Properties predicted by machine learning for real and hypothetical materials (not first-principles results):

ML-HSE06 predicts that triclinic AgP3H19C18NO3 [P1, no. 1] has a predicted electronic band gap of 4.26 eV.

ML-GW (G₀W₀@r²SCAN) gives triclinic AgGeF5 [P-1, no. 2] a predicted electronic band gap of 5.82 eV.

ML-r²SCAN+rVV10 gives the BaSbSi2F bilayer (remark: this method failed a lab check) a work of separation of 0.329 J/m^2.

ML-HSE06 with spin–orbit coupling gives In0.5Ga0.5As/In0.125Ga0.875As0.875Sb0.125 on ZnSe(001) (remark: this method failed a lab check) a conduction band offset ΔEc (positive if lower in the first layer) of 0.22 eV.

ML-r2SCAN gives monoclinic Ca2Zn2CdMo9S26 [C2/m, no. 12] a bulk modulus of 35.0 GPa.

ML-r2SCAN predicts that amorphous Si83Mg17 oxide (remark: a learned potential made the glass) has an E_form of -2.91 eV per atom.

ML-RPBE predicts that a (10-17) slab of rhombohedral Sr2NiGe [R3m, no. 160] has a DFT (RPBE) adsorption energy for C* of 2.63 eV.

ML-r2SCAN predicts that rhombohedral ZnMn2SnO6 [R3, no. 146] (remark: without LO-TO splitting) has a highest optical phonon frequency at Γ of 601 cm^-1.